Surrogate-model predictions

Mg (0001) bonded to NiSi (011) by estimated r²SCAN+rVV10 (remark: this method has passed no lab check, and failed one on pairs that react) -> interfacial cleavage energy 2.2 J m-2
Mo (111) on IrO$_{2}$ (110) by estimated r²SCAN+rVV10 -> work of separation (WoS) 3.7 J m-2
Nb$_{4}$N$_{5}$ (100) on Nb$_{4}$AlC$_{3}$ (0001) by estimated r²SCAN+rVV10 -> work of separation (WoS) 3.5 J m-2
Nb$_{3}$Te (111) on CaHCl (001) by estimated r²SCAN+rVV10 (remark: this method failed a lab check: work of separation) -> work of separation (WoS) 0.6 J m-2
Tm (0001) on Y$_{2}$GeO$_{5}$ (20$\bar{1}$) by estimated r²SCAN+rVV10 (remark: this method failed a lab check: work of separation) -> work of separation (WoS) 2.4 J m-2
Cr$_{2}$AlC (0001) on LaOF (101) by estimated r²SCAN+rVV10 (remark: this method failed a lab check: work of separation) -> work of separation (WoS) 1.1 J m-2
YCuS$_{2}$ (100) on MgO (100) by estimated r²SCAN+rVV10 -> work of separation (WoS) 0.4 J m-2
Cmcm NbB(111) on I4/mmm Ba2SnO4(001) by estimated r²SCAN+rVV10 (remark: this method failed a lab check: work of separation) -> work of separation (WoS) 1 J m-2
VTc (100) on InN (11$\bar{2}$0) by estimated r²SCAN+rVV10 (remark: this method failed a lab check: work of separation) -> work of separation (WoS) 3.6 J m-2
Al (111) bonded to corundum-type Ga$_{2}$O$_{3}$ (0001) by estimated r²SCAN+rVV10 (remark: this method failed a lab check: a work of adhesion's change between two substrates) -> interfacial cleavage energy 1.7 J m-2
Sb (0001) bonded to HfSi (111) by estimated r²SCAN+rVV10 (remark: this method has passed no lab check, and failed one on pairs that react) -> interfacial cleavage energy 1.1 J m-2
Ag(001) on Sr-ended SrZrO3(101) (orthorhombic perovskite structure) by estimated r²SCAN+rVV10 (remark: this method failed a lab check: a work of adhesion's change between two substrates) -> interfacial cleavage energy 0.7 J m-2